# ML estimates for possibly hypothetical materials (not first-principles results)

## Nb1 O1 P3 Sr3 in Pnma, orthorhombic
ML-r²SCAN+rVV10 results
mean sound speed: 2.9 km/s

## Au4 Cu4 Mg1 Sc1 Zr2 in F-43m, cubic
ML-r²SCAN results
mean sound speed: 2.2 km/s

## Be2 Se4 Si1 in I-42m, tetragonal
ML-r²SCAN results
mean sound speed: 3.2 km/s

## Mn2 S3 Sn1 in Fmm2, orthorhombic
ML-r²SCAN+rVV10 results
mean sound speed: 2.3 km/s

## Ag6 Cu1 Ga1 Sr4 Zn8 in P-43m, cubic
ML-r²SCAN results
mean sound speed: 1.7 km/s

## Al2 Ba3 Pt3 in P-62m, hexagonal
ML-r²SCAN results
mean sound speed: 1.6 km/s

## Hf2 N1 Sc2 in R-3m, rhombohedral
ML-r²SCAN results
mean sound speed: 2.9 km/s

## Ag2 Dy1 O4 in C2/c, monoclinic
ML-r²SCAN results
mean sound speed: 2.9 km/s

## Ga3 Ge7 Rh3 Si7 Y2 in R-3c, rhombohedral
ML-r²SCAN results
mean sound speed: 3.8 km/s

## Co5SiC in Cmcm
ML-r²SCAN results
mean sound speed: 4.0 km/s

## Ag2 Na1 O2 in Pnma, orthorhombic
ML-r²SCAN results
mean sound speed: 2.2 km/s

## As3 Pd4 Sr2 in I-4m2, tetragonal
ML-r²SCAN results
mean sound speed: 2.3 km/s

## As3 Se1 Sm4 in I4/mmm, tetragonal
ML-r²SCAN results
mean sound speed: 3.0 km/s

## Ga4 Rh3 Y8 Zn9 in Pm, monoclinic
ML-r²SCAN results
mean sound speed: 2.7 km/s

## In2 Mg1 S1 Te3 in P1, triclinic
ML-r²SCAN+rVV10 results
mean sound speed: 1.9 km/s

## B4 Ba2 O11 Y2 in C2/c, monoclinic
ML-r²SCAN results
mean sound speed: 3.3 km/s